Na₃P (0001)/monoclinic BiVO₄ (010) by ML-r2SCAN+rVV10 (remark: this method failed a lab check) => work of separation 0.8 J m-2